Estimates, from a fitted model

Columns: ML-estimated band gap energy [electron volts]; ML-estimated heat of formation [eV atom⁻¹]; ML-estimated volume per atom [Å³]; ML-estimated Debye temperature [K]; ML-estimated highest optical phonon frequency [cm⁻¹]
MgYb0.4Er1.6Se4 is 2.16 -1.90 26.8 218 258
CdGdRbSe₃ is 2.71 -1.53 29.9 173 210
LaRhS₃ is 0.90 -1.49 19.59 330 359
LiZn₂BBr₂O₃ is 6.00 -1.97 19.02 238 1362
Hg₂Mo₃S₈ is 1.26 -0.66 19.91 230 465
LiAlS₂ is 4.84 -1.50 19.69 420 466
KAsS₂ is 2.23 -0.73 27.6 188 396
Ti₂N₂O is 1.50 -2.05 11.14 628 771
SbH₈N₄Br is 3.61 -0.17 11.35 252 3166
Cs₄Te₃PtBr₁₂ (space group Pnma) is 1.65 -1.12 36.6 117 221
KCdAs is 0.43 -0.50 27.7 217 185
W₀.₁Mo₀.₉O₃ is 2.77 -1.96 13.27 377 1031
Ca₂Te₃O₈ is 4.00 -1.95 16.66 272 755
MnS0.5Te1.5 is 0.88 -0.50 25.0 223 258
MgBe₂P₁.₆As₀.₄ is 1.56 -0.60 14.71 583 539
LiPCuS₃ is 2.72 -0.69 18.34 319 565
Cs₃Bi₀.₂Sb₁.₈Br₉ is 2.47 -1.31 38.1 127 210
Li₂In₁.₉Al₀.₁SiS₆ is 3.64 -1.05 21.8 285 549
Zn3S2H2O10 is 5.99 -1.63 11.00 398 2553
K₂BaTa₂S₇ is 1.57 -1.49 25.7 227 427
Dy₂Hf₂CrBrO₈ is 2.93 -3.41 13.62 392 773
KH₂(ClO₃)₃ is 7.97 -0.50 14.15 249 1696
NdH₂Sb₀.₀₈Cl₀.₉₂O₂ is 5.02 -2.27 12.97 343 2540
Cs0.6K0.4GaS2 is 3.72 -1.27 27.9 206 415
Se₄Nb₂O₉ is 2.69 -1.56 15.64 275 870
Na2B2Zr4H2O13 is 5.07 -2.96 11.39 493 1954
MnCuBr4 is 2.22 -0.83 26.8 144 259
Zn₃Sb₁.₅P₀.₅ (space group P4₂/nmc) is 0.57 -0.17 22.6 233 284
MgZnMo₃O₈ is 1.67 -2.15 10.87 503 842
LaSI is 3.53 -2.22 32.1 189 275
Cu₂ZnGeS₀.₄O₁.₆Se₂ is 1.77 -0.81 17.72 277 660
Ba₂Tl₃GaAs₄S₁₁ is 2.17 -0.76 26.6 183 411